Rough figures, taken from calculations and perturbed at random.

For a system consisting of Ca at the Zr position complexed with Ge at the Zr position in monoclinic ZrO2 (P21/c), the approximate HSE06 transition level (2-/4-) above Ev is 4.06 eV.
Estimated acceptor level (0/1-) above Ev for C on N's site next to P on N's site in wurtzite GaN (P63mc) (approximate HSE06): 1.6 eV.
[approximate HSE06] The triple acceptor level (2-/3-) above Ev for Ga at the Zr position complexed with Ti at the Zr position in monoclinic ZrO2 is 5.2 eV.
Estimated transition level (7+/5+) above Ev for C at the O position complexed with H at an interstitial site in HfZrO4 (Pc, an ordered alloy) (remark: the host may rearrange around C_O–H_i(+7); C_O–H_i(+7) may not be converged) (approximate r2SCAN): about 1.09 eV.
Evaluating the donor level (1+/0) above Ev for P on Si's site next to S on Si's site in diamond cubic Si (Fd-3m) with approximate r2SCAN gives about 0.74 eV.
In this work, the donor level (1+/0) above Ev for Be at the Ga position complexed with Fe at the Ga position in wurtzite GaN at the approximate HSE06 level is about 0.11 eV.
According to approximate r2SCAN, the transition level (2+/0) above Ev for F at the O position complexed with Si at the Y position in cubic Y2O3 (Ia-3) equals about 3.58 eV.
This section concerns Al at the Ti position complexed with Sc at the Ti position in antiferrodistortive SrTiO3 (remark: sensitive to the host's soft mode; the perfect host can distort, which the reference lacks; the host may rearrange around Al_Ti–Sc_Ti(0)), whose transition level (0/2-) above Ev in approximate HSE06 is about 0.89 eV.
With exchange and correlation described by approximate r2SCAN, the double acceptor level (1-/2-) above Ev for Al at the Si position complexed with Al at the Si position in beta-Si3N4 is about 1.3 eV.
The donor level (1+/0) above Ev obtained with approximate HSE06 for Al at the Ge position complexed with N at the O position in alpha-quartz GeO2 is about 2.26 eV.
If approximate HSE06 is used for a W monovacancy complexed with H at an interstitial site in 2H-WSe2, the resulting donor level (1+/0) above Ev is -0.10 eV.
Property: transition level (2+/0) above Ev; system: F at the O position complexed with H at an interstitial site in theta-Al2O3 (C2/m); approximate HSE06 value: about 3.91 eV.
The approximate HSE06 number for the double donor level (2+/1+) above Ev of La at the Hf position complexed with an O monovacancy in zircon-type HfSiO4 is 0.79 eV.
